Q: What does ML-r²SCAN+rVV10 give for melt-quenched amorphous MgNbLaOx (Mg:Nb:La = 61:30:9) (remark: a learned potential made the glass)?
A: The modulus of elasticity is 107 GPa.

Q: What does ML-r²SCAN give for melt-quenched amorphous Cu–P (53 at.% Cu and 47 at.% P) (remark: a learned potential made the glass; the modulus is about 15% above a fully relaxed glass's)?
A: The modulus of elasticity is 73 GPa.

Q: What does ML-r²SCAN+rVV10 give for melt-quenched amorphous Ca-Si-O-N (cation ratio Ca:Si = 53:47, N/(N+O) = 0.13) (remark: a learned potential made the glass)?
A: The modulus of elasticity is 82 GPa.

Q: What does ML-r²SCAN+rVV10 give for amorphous Mo76Zn24 oxide (remark: a learned potential made the glass)?
A: The modulus of elasticity is 44.2 GPa.

Q: What does ML-r²SCAN+rVV10 give for melt-quenched amorphous Si–Se (31 at.% Si and 69 at.% Se) (remark: a learned potential made the glass)?
A: The modulus of elasticity is 12.2 GPa.

Task: estimate the ML-r²SCAN result for a-Co–W–B (61 at.% Co, 11 at.% W and 28 at.% B) (remark: a learned potential made the glass; the modulus is about 15% above a fully relaxed glass's).
Answer: modulus of elasticity 215 GPa

Task: estimate the ML-r²SCAN+rVV10 result for amorphous Ta81Sr14Hf5 oxide (remark: a learned potential made the glass).
Answer: modulus of elasticity 87 GPa

Task: estimate the ML-r²SCAN+rVV10 result for amorphous N59La41 oxide (remark: a learned potential made the glass).
Answer: modulus of elasticity 50.6 GPa

Task: estimate the ML-r²SCAN+rVV10 result for melt-quenched amorphous Mn–W–Si–H (68 at.% Mn, 4 at.% W, 14 at.% Si and 14 at.% H, density 2.623 g/cm³) (remark: a learned potential made the glass).
Answer: modulus of elasticity 176 GPa

Q: What does ML-r²SCAN+rVV10 give for melt-quenched amorphous Ge–Te–S (41 at.% Ge, 34 at.% Te and 25 at.% S) (remark: a learned potential made the glass)?
A: The modulus of elasticity is 25.0 GPa.

Q: What does ML-r²SCAN+rVV10 give for amorphous Fe35Sr25Zr22Al18 oxide (remark: a learned potential made the glass)?
A: The modulus of elasticity is 88 GPa.

Q: What does ML-r²SCAN+rVV10 give for amorphous Zn59Hf41 oxide (remark: a learned potential made the glass)?
A: The modulus of elasticity is 112 GPa.